Machine-learning estimates for possibly hypothetical materials

compound; symmetry; theory; minimum unscreened ħω_p over polarizations [eV]
ZrNb4SiNiSe13; C2/m; ML-r2SCAN+rVV10; 0.38